Estimates, from a fitted model

For each compound: ML-estimated shear modulus μ [GPa]; ML-estimated Debye temperature θ_D [K]
TaTiMn: 69, 336
Rb2Yb3PdCl15: 7.7, 155
Ba0.79Ca0.21: 6.0, 120
cubic Ni3.04Al0.88Ta0.064Hf0.016 (Pm-3m): 81, 461
Cs3Al2V3N8: 44.5, 378
Pr2Ti2O7: 82, 500
TeRu2: 51, 252
RbAlSe2: 8.7, 162
Li6DyB3O9: 40.6, 554
Mg3Ge2: 37.2, 402
LaGa4Pt: 44.4, 278
Mn2Se7: 21.5, 216
Na2LiY3F12: 33.1, 408
Y6Al3Co3MoRh3: 40.3, 286
ordered ZnTe0.875Se0.125: 24.2, 229
NaLuTe2O6: 25.6, 269
YSi4: 52, 480
Mg1.27Mn0.73Si: 53, 478
hexagonal Zr0.96Sb0.04Br2.87 (P63/mcm): 9.2, 151
Dy2BaAl2O7: 96, 515
Ba0.42Ni4Sb8.1Sn3.9: 43.0, 266
Li2Zn2CO5: 31.6, 436
I2O7: 23.7, 275
Rh1.8Cu1.2C: 70, 354